ML-r2SCAN+rVV10 with HSE06 band edges gives P6422 TaSi2(10-11) on Pnma YAlO3(001) (remark: this method failed a lab check) an electron barrier of 3.1 eV.
ML-r2SCAN gives the (11-1) surface of TaV4S8 (space group Cm) an adsorption energy of F by r2SCAN of -0.8 eV.
ML-DD-RSH-CAM gives V_P in Ca3In2P4 (space group C2/c) (remark: further charges may be stable) a transition level above valence band (+1/0) of 0.9 eV.
ML-r2SCAN with HSE06 band edges gives W_Nb in Au3NbSe2S2 (space group I-42d) (in the growth that favours it most) (remark: further charges may be stable) a formation energy with Fermi level in mid gap of 1.5 eV.